Surrogate-model predictions

{"compound": "rhombohedral LaAlO₃", "space_group": "R3̄c", "system": "phosphorus substitutional on lanthanum next to an aluminum monovacancy", "method": "ML-predicted HSE06", "E_b for P_La²⁻ + V_Al³⁻ -> (P_La–V_Al)⁵⁻ (positive if bound) [eV]": -0.45}
{"compound": "rock-salt MgO", "system": "indium substitutional on magnesium next to a titanium substitutional on magnesium", "method": "surrogate HSE06", "E_b for In_Mg⁺ + Ti_Mg²⁺ -> (In_Mg–Ti_Mg)³⁺ (positive if bound) [eV]": -0.83}
{"compound": "Ga₂O₃ (gallium oxide)", "space_group": "C2/m", "system": "manganese interstitial migration, β-phase, q=+4", "method": "ML-r2SCAN", "migration barrier [eV]": 1.24}
{"compound": "ZrSiO₄", "space_group": "I4₁/amd", "system": "strontium substitutional on zirconium next to an interstitial cobalt atom", "method": "ML-predicted HSE06", "remark": "shallow levels aren't counted", "transition level ε(+/2+) measured down from the CBM [eV]": 6.24}